The (110) surface plane of ordered MgTe₀.₅Se₀.₅ [I4̄2d] was studied in ML-r2SCAN meta-GGA, where its ionization energy equals 6.21 eV.
Within ML-r²SCAN+D4, the (10-1) surface of AgHgCl3 [P21/m] is found to have an ionization energy of 6.80 eV.
The (101) surface plane of MgZn₂SnPN₅ [P2₁] was studied in ML-r²SCAN+rVV10, where its ionization energy equals 4.85 eV.
The (100) surface of C15H16O4 [P21] was studied in ML-r2SCAN meta-GGA, where its ionization energy equals 5.32 eV.
The (100) surface plane of PbHf₇O₁₅ [P2₁] was studied in ML-r2SCAN meta-GGA, where its ionization energy equals 6.06 eV.
The (110) surface of Sn2Si3O6(TeO3)2 [P213] was studied in ML-r2SCAN meta-GGA, where its ionization energy equals 6.10 eV.
Within ML-r2SCAN meta-GGA, the (100) surface plane of Mg₃TiO₅ [C2/c] is found to have an ionization energy of 5.99 eV.
Within ML-r²SCAN+rVV10, the (100) surface plane of beryllium aluminate (BeAl₂O₄) [Fd3̄m] is found to have an ionization energy of 6.59 eV.